Crystal, Space group, Case, Functional, Remark, Result
MgCaSi3, I4mm, (110) surface plane, an ML model of the study of adsorption in HSE06+D4 (starting from r2SCAN's structures), -, E_ads of OH (HSE06+D4) -1.41 eV
Co2Cd3H12, P-4m2, -, ML-r²SCAN, -, modulus of elasticity in shear 29.4 GPa
amorphous Ge49Te25Zn26, -, -, ML-r²SCAN, a learned potential made the glass, DC dielectric constant 20.7
Ni3CuO6, Cmmm, (001) surface plane, ML-r²SCAN, -, surface energy per unit area 1.35 J/m2
amorphous 63.4TiO2–17.2TeO2–7.5Ga2O3–11.8PbO (mol%), -, -, ML-r2SCAN+rVV10, a learned potential made the glass, formation energy E_f -2.62 eV per atom
GaCuTeO, Cc, -, ML-HSE, -, modulus of elasticity in shear 28.3 GPa
amorphous La0.66Hf0.29Al0.05O1.645, -, -, ML-r2SCAN+rVV10, a learned potential made the glass, Young's modulus 93 GPa
Ni2MgO3, P-3m1, (10-14) surface plane, ML-r2SCAN+U, -, ionization energy 5.04 eV